Machine-learning estimates for possibly hypothetical materials (not first-principles results):

With ML-r2SCAN, we obtain for orthorhombic N2Ti3 (space group #62) a bulk modulus B of 227 GPa.
Calculations on hexagonal AsRe4Zr9 (space group #194) with ML-r2SCAN yield a bulk modulus B of 147 GPa.
With ML-r2SCAN, we obtain for hexagonal Ag3S8Sb3Zn (space group #189) a bulk modulus B of 57 GPa.
With ML-r2SCAN, we obtain for hexagonal Au2Ca7PdSi4 (space group #186) a bulk modulus B of 53 GPa.
With ML-r²SCAN+U, we obtain for Sr3LaMn2Co2O12 (space group P222) a bulk modulus B of 170 GPa.
With ML-r²SCAN+rVV10, we obtain for tetragonal As2La2Sc (space group #127) a bulk modulus B of 74 GPa.
Calculations on triclinic Br23Ca7Hg3Li7 (space group #2) with ML-r²SCAN+rVV10 yield a bulk modulus B of 19.1 GPa.
Calculations on trigonal Au2Pb (space group #164) with ML-r²SCAN+rVV10 yield a bulk modulus B of 88 GPa.
With ML-r²SCAN+rVV10, we obtain for monoclinic AlBiMgS5SeSr2 (space group #15) a bulk modulus B of 51.9 GPa.
Calculations on LuScO3 (space group P21) with ML-r2SCAN yield a bulk modulus B of 172 GPa.
With ML-r2SCAN, we obtain for tetragonal Hf4PtY5 (space group #123) a bulk modulus B of 68 GPa.
With ML-r2SCAN, we obtain for trigonal CeLaS6Sc4 (space group #164) a bulk modulus B of 96 GPa.